Estimates, from a fitted model

Summary
La$_6$CoTe$_2$
ML-estimated total thermal conductivity: 1.20 W m⁻¹ K⁻¹
Summary
Na$_{0.95}$Cs$_2$Li$_{0.05}$InCl$_6$ (Fm-3m, no. 225)
ML-estimated bandgap: 5.60 electron volts
Summary
CsO$_3$
ML-estimated formation enthalpy: -0.68 eV/atom
Summary
Fe$_2$HoB$_2$C
ML-estimated elastic constant C44: 66 gigapascals
Summary
Ni$_9$Ga$_{14}$
ML-estimated bulk modulus: 104 gigapascals
Summary
SbMo$_4$W$_{20}$
ML-estimated Debye characteristic temperature: 303 K
Summary
BiBS$_2$O
ML-estimated elastic stiffness constant C11: 77 GPa
Summary
SnZnLa$_2$O$_6$ (P2$_1$/c, no. 14)
ML-estimated relative permittivity: 17.5
Summary
PbMnO$_3$
ML-estimated bulk modulus: 71 gigapascals
Summary
La$_2$Mg$_{0.9}$Ni$_{0.1}$TiO$_6$
ML-estimated bandgap: 3.10 electron volts
Summary
Mn4Pd2O
ML-estimated Debye characteristic temperature: 269 K
Summary
CsNa3S2
ML-estimated formation enthalpy: -1.27 eV/atom